According to ML-r²SCAN+rVV10, a Ba<sub>5</sub>Nb<sub>4</sub>O<sub>15</sub>(0001) [P-3m1]/yttrium fluorosulfide (0001) [P6<sub>3</sub>/mmc] junction has an interface dipole of -1.64 eV. According to ML-r²SCAN+rVV10, a SrGa<sub>4</sub>O<sub>7</sub>(100) [C2/c]/CaIn<sub>2</sub>P<sub>2</sub>(0001) [P6<sub>3</sub>/mmc] junction has an interface dipole of 0.61 eV. According to ML-r²SCAN+rVV10, P2/c LuTaO4(010) on R-3m RbLaO2(0001) has an interface dipole of 1.60 eV. At the ML-r²SCAN+rVV10 level, a strontium sulfide (100) [Fm-3m]/InGaO<sub>3</sub>(10-12) [P6<sub>3</sub>/mmc] junction shows an interface dipole of -1.72 eV. At the ML-r²SCAN+rVV10 level, a hafnium oxide (001) [P4<sub>2</sub>/nmc]/praseodymium nitride (100) [Fm-3m] junction shows an interface dipole of 2.02 eV. According to ML-r²SCAN+rVV10, Fdd2 Ba3P4(010) on Fm-3m CsF(100) has an interface dipole of 1.66 eV. According to ML-r²SCAN+rVV10, a RbO(001) [Immm]/zirconia(110) [Pca2<sub>1</sub>] junction has an interface dipole of -1.26 eV. According to ML-r²SCAN+rVV10, a cobalt disilicide (111) [Fm-3m]/gallium phosphide (111)B [F-43m] junction has an interface dipole of 0.00 eV.